Estimated by a model fitted to DFT

TlSbTe2(10-14) covered by Fe3Al(100)
functional: ML-estimated r2SCAN+rVV10
remark: this method failed a lab check: work of separation
work of separation: 2.39 J/m²

AlSb(111)B covered by LuIr2(111)
functional: ML-estimated r2SCAN+rVV10
remark: this method failed a lab check: work of separation
work of separation: 2.51 J/m²